Learned estimates of DFT results (not simulated directly)

According to ML-r2SCAN, O6RhRuSr [P312] has a degree of transport spin polarisation of 89 %. According to ML-r2SCAN, CrFe4Se8 [F-43m] has a degree of transport spin polarisation of 55 %. At the ML-r2SCAN level, Bi6CaCo6 [Immm] shows a degree of transport spin polarisation of 49 %. According to ML-r2SCAN, MnAg5Zn6 [Immm] has a degree of transport spin polarisation of 42 %. At the ML-r2SCAN level, C3Ca2Mn17 [R-3m] shows a degree of transport spin polarisation of 11 %. According to ML-r2SCAN, In18La13Ni12Y8 [Pm] has a degree of transport spin polarisation of 5 %. According to ML-r²SCAN+rVV10, MoOS7Sb3 [R3m] has a degree of transport spin polarisation of -7 %. According to ML-r2SCAN, Al4BGdPt2Zn [P-62m] has a degree of transport spin polarisation of -1 %. At the ML-r2SCAN level, NiV12 [C2/m] shows a degree of transport spin polarisation of 0 %. According to ML-r2SCAN, Pt35Rh16Ru5Ti8 [P4/mmm] has a degree of transport spin polarisation of 2 %. At the ML-r2SCAN level, Hf3Zn12Ga7Ni17 [R3m] shows a degree of transport spin polarisation of 13 %. According to ML-r2SCAN, Ir4Pb2Y3 [I4/mmm] has a degree of transport spin polarisation of 14 %. At the ML-r2SCAN level, Fe2GeOs5Sc2 [P4/mbm] shows a degree of transport spin polarisation of 8 %. At the ML-r2SCAN level, B4LuRu4 [I4_1/acd] shows a degree of transport spin polarisation of -10 %. At the ML-r2SCAN level, BiCo2Pt8 [C2/m] shows a degree of transport spin polarisation of 31 %. At the ML-r2SCAN level, C5Co2Cr3Ga5W5 [P312] shows a degree of transport spin polarisation of -10 %.